Estimates, from a fitted model

For each compound: ML-estimated Debye temperature [kelvin]; ML-estimated bulk modulus [GPa]
Cr2(FeSi)3 670 188
hexagonal SrS2O [No. 194] 270 35.5
C0.69Pt0.31 360 161
Gd3La3Sb4 200 62
HfNiSb 280 131
Cs3V3Cu5O14 290 45.2
Ta4Ni3Te16 170 40.1
RbDyCr3Ga3S11 290 49.6